Surrogate-model predictions

Fm-3m ScN(100) on P63mc ZnO(0001)A | ML-estimated r2SCAN+rVV10 | work of separation 2.04 J/m²
CrSb(0001) (P63/mmc) on Ti5Si3(10-11) (P63/mcm) | ML-estimated r2SCAN+rVV10 | work of separation 2.97 J/m²
Pd(001) on Nb2C(01−11) (anti-CdI2 structure) | ML-estimated r2SCAN+rVV10 (remark: this method has passed no lab check, and failed one on pairs that react) | work of separation 4.17 J/m²
NiSb2(010) (Pnnm) on KMgF3(100) (Pm-3m) | ML-estimated r2SCAN+rVV10 (remark: this method failed a lab check: work of separation) | work of separation 0.23 J/m²
Nb2B3(111) (Cmcm) on Nb2C(100) (Pnma) | ML-estimated r2SCAN+rVV10 | work of separation 4.28 J/m²
Tm(0001) (P63/mmc) on Ra(100) (Im-3m) | ML-estimated r2SCAN+rVV10 | work of separation 1.12 J/m²
MoO2(010) (P21/c) on MgO2H2(0001) (P-3m1) | ML-estimated r2SCAN+rVV10 (remark: this method failed a lab check: work of separation) | work of separation 0.81 J/m²
Cmcm LaRh(010) on P63/mmc YSF(10-10) | ML-estimated r2SCAN+rVV10 (remark: this method failed a lab check: work of separation) | work of separation 1.09 J/m²
YCuO2(11-22) (P63/mmc) on LaOBr(001) (P4/nmm) | ML-estimated r2SCAN+rVV10 | work of separation 0.66 J/m²
Li(110) (Im-3m) on Nb3Al2C(100) (P4132) | ML-estimated r2SCAN+rVV10 | work of separation 2.27 J/m²
Pmn21 Ag3PS4(100) on P21/m V2O5(001) | ML-estimated r2SCAN+rVV10 | work of separation 0.4 J/m²
V5Si3(110) (I4/mcm) on Mo2N(001) (I41/amd) | ML-estimated r2SCAN+rVV10 | work of separation 4.23 J/m²
PtSe2(0001) (P-3m1) on Fe(110) (Im-3m) | ML-estimated r2SCAN+rVV10 | work of separation 1.94 J/m²
Fm-3m TbAs(100) on P-6m2 MoC(10-10) | ML-estimated r2SCAN+rVV10 | work of separation 2.23 J/m²
NbN(100) (Fm-3m) on YN(100) (Fm-3m) | ML-estimated r2SCAN+rVV10 (remark: this method failed a lab check: work of separation) | work of separation 1.15 J/m²
Re(0001)/BeO(10−10) interface | ML-estimated r2SCAN+rVV10 (remark: this method failed a lab check: a work of adhesion's change between two substrates) | work of separation 0.89 J/m²
Pt(111) (Fm-3m) on TaN(10-11) (P-6m2) | ML-estimated r2SCAN+rVV10 | work of separation 5.37 J/m²
P-3m1 Co2AlSi2(0001) on Pm-3n V3Ge(100) | ML-estimated r2SCAN+rVV10 | work of separation 3.86 J/m²
P-6m2 WN(10-10) on R-3m NaInS2(10-11) | ML-estimated r2SCAN+rVV10 (remark: this method failed a lab check: work of separation) | work of separation 0.34 J/m²
Cu2CdSiSe4(010) (Pmn21) on Ag3AsS4(010) (Pmn21) | ML-estimated r2SCAN+rVV10 | work of separation 0.66 J/m²
ScB12(110) (Fm-3m) on Ca2AsI(10-14) (R-3m) | ML-estimated r2SCAN+rVV10 (remark: this method failed a lab check: work of separation) | work of separation 1.54 J/m²
Sm(0001) (P63/mmc) on Xe(111) (Fm-3m) | ML-estimated r2SCAN+rVV10 (remark: this method failed a lab check: work of separation) | work of separation 0.41 J/m²
Co(110) (Fm-3m) on Bi(01-12) (R-3m) | ML-estimated r2SCAN+rVV10 | work of separation 2.49 J/m²
LuPd(111) (Pm-3m) on InSb(111)A (F-43m) | ML-estimated r2SCAN+rVV10 (remark: this method failed a lab check: work of separation) | work of separation 2.06 J/m²
Mo(110) (Im-3m) on Pd3S(001) (Cmcm) | ML-estimated r2SCAN+rVV10 | work of separation 3.56 J/m²
P4/mmm MnPt(001) on F-43m InP(110) | ML-estimated r2SCAN+rVV10 (remark: this method failed a lab check: work of separation) | work of separation 2.32 J/m²
Ag(001)/BaO-terminated BaZrO3(001) interface | ML-estimated r2SCAN+rVV10 (remark: this method failed a lab check: a work of adhesion's change between two substrates) | work of separation 0.61 J/m²
CrB4(100) (Pnnm) on LaCuO3(01-12) (R-3c) | ML-estimated r2SCAN+rVV10 | work of separation 5.28 J/m²
Pnma Cr3C2(001) on P6/mmm TiB2(10-12) | ML-estimated r2SCAN+rVV10 | work of separation 4.7 J/m²
I4/mmm In(110) on Pm-3n Cr3Si(100) | ML-estimated r2SCAN+rVV10 | work of separation 2.58 J/m²
Cu(111) (Fm-3m) on RhSi(110) (P213) | ML-estimated r2SCAN+rVV10 | work of separation 3.08 J/m²
Cu3Sn(100) (Pmmn) on KLaTe2(0001) (R-3m) | ML-estimated r2SCAN+rVV10 (remark: this method failed a lab check: work of separation) | work of separation 0.33 J/m²